# Output of a DFT surrogate for real and hypothetical materials

We ran ML-r2SCAN meta-GGA on NbO4Sb in Pnna, no. 52 and found that its clamped-ion permittivity ε∞ computed with the r2SCAN functional is 5.56.
We ran ML-r2SCAN meta-GGA on Mg2Sn2AsP3 in C2 and found that its clamped-ion permittivity ε∞ computed with the r2SCAN functional is 8.5.
We ran ML-r2SCAN meta-GGA on AsB2N3O11P4 in Cc, no. 9 and found that its electronic dielectric constant is 2.75.
We ran ML-HSE06 hybrid DFT on InGaCrF6 in C2 and found that its electronic dielectric constant is 2.41.
We ran ML-r²SCAN0 on calcium metatantalate in Pnma, no. 62 and found that its electronic dielectric constant is 3.99.
When Lu3O24Sc4Y9 in P3c1, no. 158 is calculated with ML-r2SCAN meta-GGA, the clamped-ion permittivity ε∞ computed with the r2SCAN functional is 3.99.
We ran ML-HSE06 hybrid DFT on CaNd6O10 in P2_1/c, no. 14 and found that its electronic dielectric constant is 3.92.
We ran ML-r2SCAN meta-GGA on inverse spinel nickel aluminate in P4_122, no. 91 and found that its clamped-ion permittivity ε∞ computed with the r2SCAN functional is 3.58.
When CdNa2Se4Ti in Pc, no. 7 is calculated with ML-HSE06 hybrid DFT, the electronic dielectric constant is 4.73.
We ran ML-r2SCAN meta-GGA on K3TmP2 in P-3m1 and found that its clamped-ion permittivity ε∞ computed with the r2SCAN functional is 5.48.
We ran ML-HSE06 hybrid DFT on ZnIrSbSeS in Pca21 and found that its electronic dielectric constant is 10.5.
When Ag4BaTe3 in P4/mmm, no. 123 is calculated with ML-r²SCANh, the electronic dielectric constant is 8.8.
When AgAsKRb in P2_1/m, no. 11 is calculated with ML-HSE06 hybrid DFT, the electronic dielectric constant is 5.91.
We ran ML-HSE06, on the structure from r²SCAN on AuCrGeMnO6 in Pnma, no. 62 and found that its electronic dielectric constant is 4.96.
We ran ML-r2SCAN meta-GGA on Ge2KN3 in Cmc2_1, no. 36 and found that its clamped-ion permittivity ε∞ computed with the r2SCAN functional is 4.79.
When Ge2MgO5 in Pbam, no. 55 is calculated with ML-r2SCAN meta-GGA, the clamped-ion permittivity ε∞ computed with the r2SCAN functional is 3.53.
When Ba2NdO6Sb in P2_1/c, no. 14 is calculated with ML-HSE06 hybrid DFT, the electronic dielectric constant is 3.83.
We ran ML-r2SCAN meta-GGA on BaO5Sr2Zr in Imm2, no. 44 and found that its clamped-ion permittivity ε∞ computed with the r2SCAN functional is 3.90.
We ran ML-HSE06 hybrid DFT on GeLi2Se5Ti in P4/nmm, no. 129 and found that its electronic dielectric constant is 7.35.
We ran ML-r²SCAN+rVV10 and PBEsol+U on Bi6Se10Zn in R-3m, no. 166 and found that its electronic dielectric constant is 18.1.
We ran ML-r²SCAN and r²SCAN+rVV10 on K2PdS4W in Fddd, no. 70 and found that its electronic dielectric constant is 5.37.
We ran ML-r²SCAN+U and HSE06 on TaSnSb2O6 in R3 and found that its electronic dielectric constant is 5.07.
When GeI4Mg in P2/m, no. 10 is calculated with ML-r2SCAN meta-GGA, the clamped-ion permittivity ε∞ computed with the r2SCAN functional is 5.29.
We ran ML-r²SCANh on Al6Br2Mg7N8 in P6_3/m, no. 176 and found that its electronic dielectric constant is 5.54.